Estimated by a model fitted to DFT

Fm-3m Co(111) on Fm-3m Ag(100) was studied in ML-predicted r2SCAN+rVV10, where its work of separation equals 2.76 J/m². bcc Na(110) on top of TiSi2(111) [Fddd] was studied in ML-predicted r2SCAN+rVV10, where its work of separation equals 1.17 J/m².